At the ML-r²SCAN+rVV10 level, ordered Rb2Sn2Te1.5Se1.5 (space group P2_1/c) shows an average volume per atom of 36.5 Å³/atom.
According to ML-r²SCAN+rVV10, the cesium potassium manganese telluride CsKMnTe2 (space group Imm2) has an average volume per atom of 39.0 Å³/atom.
According to ML-r²SCAN+rVV10, ZnIn3As3Te (space group Pmma) has an average volume per atom of 28.5 Å³/atom.
According to ML-r²SCAN+rVV10, AuSiTe (space group Pmn21) has an average volume per atom of 25.3 Å³/atom.
At the ML-r2SCAN level, the lanthanum palladium phosphide LaPd5P2 (space group Immm) shows an average volume per atom of 17.0 Å³/atom.
At the ML-r²SCAN+rVV10 level, the cadmium lanthanum telluride Cd2LaTe2 (space group R3m) shows an average volume per atom of 32.6 Å³/atom.
According to ML-HSE06, LaAgZnN2 (space group C2/m) has an average volume per atom of 15.9 Å³/atom.
At the ML-PBEsol level, magnesium wolframate (MgWO4) (space group C2) shows an average volume per atom of 12.1 Å³/atom.
According to ML-r2SCAN, Sr6Ru2ON6 (space group R-3) has an average volume per atom of 18.1 Å³/atom.
According to ML-r²SCAN+rVV10, Cs2AgZn(OCAs)5 (space group Pmn2_1) has an average volume per atom of 22.9 Å³/atom.
At the ML-r2SCAN level, C3CrB4 (space group C2/m) shows an average volume per atom of 7.72 Å³/atom.
According to ML-r²SCANh, BaCdS2 (space group Pnma) has an average volume per atom of 26.8 Å³/atom.